These calculated values have been blurred a little, so none is exact

Within approximate hybrid DFT (HSE06), Hf on Si's site next to Hf on Si's site in beta-Si3N4 (P63/m) is found to have a (-/0) defect level above the top of the valence band of 3.78 eV.
The (Ge_Ga + Al_Ga) complex in GaN (gallium mononitride) was studied in approximate hybrid DFT (HSE06), where its binding energy of the complex (positive means attraction) for (Al_Ga-Ge_Ga)[+] formed from Al_Ga[0] + Ge_Ga[+] equals -0.28 eV.
Within approximate DFT (r2SCAN), interstitial Na (Naᵢ) diffusion in ZnTe (zinc telluride) (singly positive) is found to have an E_mig for 3D diffusion of 0.76 eV.
A pair made of vanadium incorporated on the Si sublattice and S incorporated on the C sublattice in 4H-carborundum was studied in approximate hybrid DFT (HSE06), where its (2+/3+) defect level above the top of the valence band equals -0.05 eV.
The (Sn_C + Si_C) complex in C (carbon) (Fd-3m) was studied in approximate hybrid DFT (HSE06), where its binding energy of the complex (positive means attraction) for (Si_C-Sn_C)[0] formed from Si_C[0] + Sn_C[0] equals -3.5 eV.
C migration by the vacancy mechanism in BeO (P63mc) (wurtzite, on O's site, paired with a vacancy of O, charge -2) was studied in approximate hybrid DFT (HSE06) (remark: At the highest saddle the closed shell isn't the lowest electronic state), where its migration energy barrier Em parallel to the (0 0 1) plane equals 5.03 eV.
The (V_O + Ga_Ti) complex in rutile titanium(IV) oxide was studied in approximate hybrid DFT (HSE06) (remark: sensitive to the host's soft mode), where its binding energy of the complex (positive means attraction) for neutral defects equals 3.25 eV.
Within approximate hybrid DFT (HSE06), Si on Al's site next to a vacancy of Al in wurtzite AlN (P63mc) (remark: v_Al can rearrange into a lower defect) is found to have a binding energy of the complex (positive means attraction) for (Si_Al-V_Al)[2+] formed from Si_Al[+] + V_Al[+] of -0.04 eV.
Within approximate hybrid DFT (HSE06), the (V_O + In_Hf) complex in baddeleyite-type hafnium(IV) oxide is found to have a (3-/2-) defect level above the top of the valence band of 5.69 eV.
Within approximate hybrid DFT (HSE06), the (Oᵢ + Ge_Ga) complex in monoclinic gallium sesquioxide is found to have a (+/2+) defect level above the top of the valence band of 0.48 eV.
Within approximate hybrid DFT (HSE06), Fe migration by the interstitial mechanism in ZrSiO4 (I41/amd) (zircon-type, charge +3, unpaired electrons: 5) is found to have an Em along [0 0 1] of 0.62 eV.
The (Hᵢ + N_O) complex in A-lanthanum sesquioxide was studied in approximate hybrid DFT (HSE06) (remark: the host may rearrange around N_O–H_i(+2)), where its (0/2+) defect level above the top of the valence band equals 1.97 eV.
Within approximate DFT (r2SCAN), Cu migration by the interstitial mechanism in LaAlO3 (R-3c) (rhombohedral, charge +2, unpaired electrons: 1) is found to have an E_mig for 3D diffusion of 2.16 eV.
Interstitial Na (Naᵢ) diffusion in InP (indium monophosphide) (singly positive) was studied in approximate DFT (r2SCAN), where its E_mig for 3D diffusion equals 1.25 eV.
Within approximate hybrid DFT (HSE06), the (N_O + N_O) complex in θ-aluminum(III) oxide (C2/m) is found to have a (0/2+) defect level above the top of the valence band of 2.06 eV.
Within approximate hybrid DFT (HSE06), the point defect Mg_Ge in α-quartz germanium(IV) oxide (P3₁21) (remark: the host may rearrange around Mg_Ge(+1); the host may rearrange around Mg_Ge(+2)) is found to have a (+/2+) defect level above the top of the valence band of 1.03 eV.
Within approximate hybrid DFT (HSE06), the (Sb_Si + Sb_Si) complex in Si (elemental silicon) is found to have a (0/+) defect level above the top of the valence band of 1.23 eV.
The (Si_Zr + Hf_Zr) complex in monoclinic zirconium(IV) oxide (P2₁/c) was studied in approximate hybrid DFT (HSE06) (remark: some electrons of Hf_Zr–Si_Zr(-2) may be the host's own; some electrons of Si_Zr(-2) may be the host's own), where its binding energy of the complex (positive means attraction) for (Hf_Zr-Si_Zr)[2-] formed from Hf_Zr[0] + Si_Zr[2-] equals 0.1 eV.
Within approximate hybrid DFT (HSE06), the (Liᵢ + V_Si) complex in α-quartz silicon(IV) oxide (P3₂21) (remark: the atom fills the vacancy; v_Si–Li_i(-3) may not be converged) is found to have a (3-/2-) defect level above the top of the valence band of 5.01 eV.
Within approximate hybrid DFT (HSE06), the (Fᵢ + N_O) complex in InGaZnO₄ (indium gallium zinc oxide) (P2/m) (alloy with ordered site occupancy) (remark: N_O–F_i can rearrange into a lower defect; F_i can rearrange into a lower defect) is found to have a binding energy of the complex (positive means attraction) for (N_O-Fᵢ)[-] formed from N_O[0] + Fᵢ[-] of -0.21 eV.
Within approximate DFT (r2SCAN), migration of the Nb_Ti–V_Ti pair in TiN (titanium(III) nitride) is found to have an E_mig for 3D diffusion of 5.32 eV.
Within approximate DFT (r2SCAN), W migration by the interstitial mechanism in Ge (Fd-3m) (diamond-cubic, charge 0) (remark: At the highest saddle the closed shell isn't the lowest electronic state; If the spin changes on the way, to 2 unpaired electrons, the barrier in r2SCAN in the smaller cell could be as low as 0.76 eV; If the spin changes on the way, to 4 unpaired electrons, the barrier in r2SCAN in the smaller cell could be as low as 0.84 eV) is found to have an E_mig for 3D diffusion of 0.88 eV.
Within approximate hybrid DFT (HSE06), the (Hᵢ + V_N) complex in sinoite (disilicon dinitride oxide) (remark: v_N–H_i can rearrange into a lower defect; v_N can rearrange into a lower defect) is found to have a binding energy of the complex (positive means attraction) for (V_N-Hᵢ)[2+] formed from V_N[+] + Hᵢ[+] of -0.16 eV.
Within approximate hybrid DFT (HSE06), the (Ti_Mg + Ga_Mg) complex in MgO (magnesium monoxide) is found to have a (-/+) defect level above the top of the valence band of 5.34 eV.
Interstitial Ar (Arᵢ) diffusion in tetragonal strontium titanium trioxide (net charge 0) was studied in approximate DFT (r2SCAN), where its migration energy barrier Em parallel to the (1 -1 0) plane equals 1.28 eV.
Within approximate hybrid DFT (HSE06), the (Hᵢ + Hᵢ) complex in CdTe (cadmium(II) telluride) is found to have a binding energy of the complex (positive means attraction) for neutral defects of 2.34 eV.
Within approximate DFT (r2SCAN), interstitial H (Hᵢ) diffusion in ZnO (zinc monoxide) (singly positive) is found to have an E_mig for 3D diffusion of 0.8 eV.
Within approximate hybrid DFT (HSE06), the (Si_As + N_As) complex in GaAs (gallium monoarsenide) is found to have a binding energy of the complex (positive means attraction) for (N_As-Si_As)[-] formed from N_As[0] + Si_As[-] of 0.11 eV.
Interstitial Sb (Sbᵢ) diffusion in fluorite-type calcium difluoride (singly negative) was studied in approximate DFT (r2SCAN) (remark: The lowest form's or the saddle's largest moves, in the smaller cell and then in HSE06, add up to over 0.8 Å, so HSE06's value is less sure), where its E_mig for 3D diffusion equals 0.01 eV.
Within approximate hybrid DFT (HSE06), interstitial Al (Alᵢ) diffusion in zircon-type hafnium(IV) silicate (triply positive) is found to have an Em along [0 0 1] of 0.82 eV.
Within approximate hybrid DFT (HSE06), Al on In's site next to N on O's site in bixbyite In2O3 (Ia-3) (remark: the host may rearrange around Al_In–N_O(+3)) is found to have a (2+/3+) defect level above the top of the valence band of 1.2 eV.
Migration of the Cu_Zn–V_Zn pair in ZnSe (zinc monoselenide) (doubly negative, unpaired electrons: 1) was studied in approximate DFT (r2SCAN), where its E_mig for 3D diffusion equals 1.36 eV.